Neural-network predictions for known or invented materials (not calculations)

Q: What does ML-r²SCAN+rVV10 give for the 1L titanium trisulfide/Cu₃Au(111) interface?
A: The unrelaxed work of separation is 1.04 J/m².

Task: estimate the ML-DFT-r2SCAN result for the Rh1 Ti1 Zn1 (1 1 1) surface (space group Cmcm, no. 63).
Answer: work function 3.95 eV

Task: estimate the ML-DFT-HSE06 result for Cr1 Mo3 O4 (space group I4/m, no. 87).
Answer: predicted band gap 0.00 eV

Q: What does ML-r²SCAN+U give for Ca10 Cr9 O44 Pt3 Se3 (space group P2₁/c, no. 14)?
A: The hole mass is 13.9 m_e.

Task: estimate the ML-r²SCAN+rVV10 result for the Ga2 Si1 (3 0 2̄) surface (space group C2, no. 5).
Answer: work function 4.45 eV

Task: estimate the ML-DFT-PBEsol result for Zr2Sc3Fe2Co3Ge5 (space group Cm).
Answer: resistivity at 300 K 126 μΩ cm

Task: estimate the ML-r²SCAN+rVV10 result for scandium(0001) on top of BaO-terminated cubic perovskite-type barium zirconate (001) (remark: this method failed a lab check).
Answer: work of separation 1.23 J/m²

Q: What does ML-DFT-r2SCAN give for MgHgZnF6 (space group Pmmn)?
A: The electron effective mass is 0.54 m_e.

Task: estimate the ML-r²SCAN+rVV10 result for glassy Ti₃₉As₂₉Sb₆Te₂₆ (remark: a learned potential made the glass).
Answer: formation energy -0.48 eV/atom

Task: estimate the ML-DFT-r2SCAN result for the S2 Sc3 Se1 (1 0 2̄) surface (space group C2/m, no. 12).
Answer: surface energy 0.59 J/m2

Task: estimate the ML-DFT-HSE06 result for N incorporated on the O sublattice in O6 Pt3 Zn1 (space group Cmmm, no. 65) (remark: further charges may be stable).
Answer: transition level above valence band (0/-1) 0.26 eV

Task: estimate the ML-r²SCAN+rVV10 with HSE06 band edges result for indium monoselenide (0001) (P6₃/mmc) with a lanthanum fluoride selenide (0001) overlayer.
Answer: valence offset (film less substrate) 0.87 eV